Surrogate-model predictions

1. Cd(10-11) on a Nb$_5$Si$_3$(110) substrate: estimated r2SCAN+rVV10 work of separation per unit area 2.77 J/m2
2. ZrH$_2$(101) on a Si(110) substrate: estimated r2SCAN+rVV10 (remark: this method failed a lab check: work of separation) work of separation per unit area 2.17 J/m2
3. Hf$_2$Si(001) on a TeO$_2$(101) substrate: estimated r2SCAN+rVV10 (remark: this method failed a lab check: work of separation) work of separation per unit area 5.15 J/m2
4. La$_{10}$Si$_8$O$_3$(10-10) on a Tl(10-10) substrate: estimated r2SCAN+rVV10 work of separation per unit area 1.32 J/m2
5. Na$_2$O(111) on a NaHoS$_2$(0001) substrate: estimated r2SCAN+rVV10 work of separation per unit area 0.89 J/m2
6. Im-3m Ta(100) on P-421c Pd4S(001): estimated r2SCAN+rVV10 work of separation per unit area 5.51 J/m2
7. NiF$_2$(101) on a Cu$_2$CdSiTe$_4$(110) substrate: estimated r2SCAN+rVV10 work of separation per unit area 0.41 J/m2
8. MgSc$_2$S$_4$(100) on a BaO$_2$(001) substrate: estimated r2SCAN+rVV10 work of separation per unit area 0.6 J/m2
9. LaPt$_2$(100) on a SrPd$_5$(10-10) substrate: estimated r2SCAN+rVV10 work of separation per unit area 3.55 J/m2
10. Ni$_3$Se$_2$(01-12) on a Bi$_2$Se$_3$(0001) substrate: estimated r2SCAN+rVV10 (remark: this method failed a lab check: work of separation) work of separation per unit area 0.23 J/m2
11. hexagonal CdSe(10-10) on a ZnWO$_4$(110) substrate: estimated r2SCAN+rVV10 work of separation per unit area 0.65 J/m2
12. HgIn(10-14) on a LaMg$_2$(111) substrate: estimated r2SCAN+rVV10 work of separation per unit area 2.27 J/m2